{"compound": "LaIr6Sb4 (lanthanum iridium antimonide)", "space_group": "P-6m2", "system": "(20-21) facet", "method": "ML-RPBE", "adsorption energy of CO by RPBE [eV]": -2.24}